# Output of a DFT surrogate for possibly hypothetical materials (not simulated directly)

| Crystal | Symmetry | Method | Remark | Result |
|---|---|---|---|---|
| amorphous In71Mg17P12 oxide | - | ML-DFT-r2SCAN | a learned potential made the glass | static relative permittivity 14 |
| O<sub>6</sub>SrTeW | P-31c, No. 163 | ML-r2SCAN+U | - | predicted band-gap energy 2.3 eV |
| Ag(111) on K-ended KMgF3(001) (cubic perovskite structure) | - | ML-r2SCAN+rVV10 | this method failed a lab check | ideal work of separation 0.3 J/m2 |
| Sb(0001) on Pd-ended PdCoO2(0001) (delafossite structure) | - | ML-r2SCAN+rVV10 | this method failed a lab check | ideal work of separation 2.7 J/m2 |
| Pt(001)–MoN(10−11) interface | - | ML-r2SCAN+rVV10 | this method failed a lab check | ideal work of separation 4.0 J/m2 |
| SrZrO3/BiAl0.25Sc0.75O3 on SrTiO3(001) | - | an ML model of a dielectric-dependent hybrid+SOC | this method failed a lab check | barrier height for holes going from SrZrO<sub>3</sub> to BiAl<sub>0.25</sub>Sc<sub>0.75</sub>O<sub>3</sub> -1.4 eV |
| SrRh4Al8 | I4/mmm | ML-r2SCAN, quasi-harmonic to first order | - | average linear CTE at 300 K (r2SCAN) 10 ×10⁻⁶ K⁻¹ |
| Cr<sub>2</sub>Si | Pm, No. 6 | ML-DFT-r2SCAN | - | plasma energy ħω_p (r2SCAN) 1.5 eV |